ML estimates for possibly hypothetical materials:

| Formula | Space group | System | Theory | Remark | Result |
|---|---|---|---|---|---|
| LaSn4Pt5 | P4/mmm | - | ML-r2SCAN | - | localised surface plasmon Q factor (−ε$_1$/ε$_2$) for 633 nm light 0.3 |
| ordered Mg$_{0.25}$Cd$_{0.75}$S | P-43m | vacant S site ($\mathrm{Vac_{S}}$), in the growth that favours it most | ML-r2SCAN+rVV10 with HSE06 band edges | further charges may be stable | defect formation energy of the +1 charge state for E$_F$ at the valence band edge 0.6 eV |
| Ga$_3$Zr$_2$ | Cmcm | - | ML-r2SCAN | - | Im ε$_{inter}$ at ħω = 3 eV 15 |
| CuTiP | P-62m | - | ML-r2SCAN | - | spin polarization of the current -7 % |
| interface between rhenium(0001) and V-ended aluminium diboride-structured vanadium diboride (0001) | - | - | ML-r2SCAN+rVV10 | this method failed a lab check | contact angle (CA) 35 deg |
| BaTa4Te2S6 | R3m | - | ML-r2SCAN and r2SCAN+rVV10 | - | index of refraction 3.3 |
| Na$_2$S | Fm-3m | P-for-S substitution ($\mathrm{P_{S}}$), in the growth that favours it most | ML-r2SCAN with HSE06 band edges | further charges may be stable | defect formation energy of the +2 charge state for E$_F$ at the valence band edge 0.1 eV |
| PtIr$_2$Cu | R-3m | - | ML-r2SCAN | - | spin polarization of the current -1 % |